{"compound": "Ag3NbTe2S2", "space_group": "Cmm2", "system": "(010) slab, from the bulk band edges", "method": "ML-DFT-HSE06", "ionisation energy [eV]": 4.91}
{"compound": "NbPtSi on top of Si(110)", "method": "ML-DFT-r2SCAN", "interfacial energy γ [J m-2]": 1.01}
{"compound": "Er2AgHf3", "space_group": "P6_3/mmc", "system": "(20-23) slab", "method": "ML-DFT-r2SCAN", "surface energy γ [J m-2]": 1.55}
{"compound": "HfSi", "space_group": "Pnma", "method": "ML-DFT-r2SCAN", "room-temperature resistivity [μΩ·cm]": 18.7}
{"compound": "SiMgScTaOx glass (Si:Mg:Sc:Ta = 41:39:11:9)", "method": "an ML model of a learned potential", "mass density [g/cm³]": 3.38}
{"compound": "PtSnSe", "space_group": "Pca21", "system": "Br on Se's site, in the growth that favours it most", "method": "ML-r²SCAN with HSE06 band edges", "remark": "further charges may be stable", "energy of defect formation with the Fermi level at the gap centre [eV]": 0.62}
{"compound": "Mo3Ba/HfO2, with 7 O/nm² at the interface", "method": "ML-DFT-r2SCAN", "remark": "a learned potential made the glass; this method failed a lab check", "effective work function [eV]": 3.36}
{"compound": "Pr2TiN3", "space_group": "C2/c", "system": "(130) surface", "method": "ML-RPBE", "N adsorption energy (RPBE) [eV]": -0.56}
{"compound": "TaC on Ge(111)", "method": "ML-DFT-r2SCAN", "interfacial energy γ [J m-2]": 1.30}
{"compound": "RbH(100) on top of InAs(110)", "method": "ML-r²SCAN+rVV10 with HSE06 band edges", "ΔEv (film relative to the substrate) [eV]": -1.11}
{"compound": "Si-Al-Hf-O-N glass (cation ratio Si:Al:Hf = 50:30:20, N/(N+O) = 0.83)", "method": "ML-r²SCAN with HSE06's shift", "remark": "a learned potential made the glass; this method failed a lab check", "predicted Eg (Tauc) [eV]": 3.83}
{"compound": "Si0.9N0.1:H glass (20 at.% H, 2.501 g/cm3)", "method": "ML-DFT-r2SCAN", "remark": "a learned potential made the glass", "static dielectric constant ε0": 16.0}